These calculated values have been blurred a little, so none is exact.

The approximate DFT (r2SCAN) value of the energy of segregation to the interface from within InP for F as an interstitial at the interface of In0.5Al0.5As on InP(001) (0.72×10¹⁴ per cm²) is -0.4 eV.
For the grain boundary segregation free energy for Cu dissolved in Ti at 450 K, the approximate DFT (r2SCAN) value is about -0.26 eV.
For PbFI on WS2 (remark: this method failed a lab check: barrier for holes), approximate r²SCAN+rVV10 with HSE06 band edges gives the valence band step from the top layer to the bottom layer as 0.31 eV.
The approximate DFT (r2SCAN) prediction for the change in the band offsets of GaAs relative to Ge of Sn substituting for Ge at the interface between GaAs and the Ge(001) substrate (1.55 x 10^14 cm^-2) is 0.00 eV.
Approximate hybrid DFT (HSE06) puts the donor ionization energy (+/0) for S on Si's site next to Sb on Si's site in diamond cubic Si (Fd-3m) at about -0.4 eV.
Modelling K hopping between interstitial positions in zinc-blende ZnSe (F-43m, no. 216, +1 charge state) with approximate DFT (r2SCAN), one finds that the migration barrier in all three dimensions is about 0.74 eV.
The approximate PBE0 number for the E(4+/+) - E_VBM of a Ga–N defect pair (Ga_Zn–N_O) in monoclinic IGZO (P2/m, no. 10, atomically ordered alloy) (remark: Ga_Zn–N_O(+4) may not be converged) is 0.67 eV.
Approximate hybrid DFT (HSE06) predicts the metastable E(6+/5+) - E_VBM for a C–Ti defect pair (C_O–Ti_In) in bixbyite indium(III) oxide (remark: the host may rearrange around C_O–Ti_In(+5); C_O–Ti_In(+5) may not be converged) to be 0.29 eV.
This section concerns a (20-23) grain boundary in Ru, second form, with O in hole 1 and O in hole 2 and O in hole 3, whose segregation energy normalized by the number of defects in approximate DFT (r2SCAN) is about -2.26 eV.
If you need the valence band step from the second layer to the first layer for an AlSb/AlxGa1−xSb (x = 0.1875) heterostructure, coherently strained to (001)-oriented GaSb, approximate HSE06 + SOC gives about -0.53 eV.
At the approximate hybrid DFT (HSE06) level, the partitioning energy (bulk Al0.5Ga0.5As minus bulk GaAs) for Al0.5Ga0.5As on (001) GaAs with O substitution for As at the interface (1.56 x 10^14 cm^-2) is -0.98 eV.
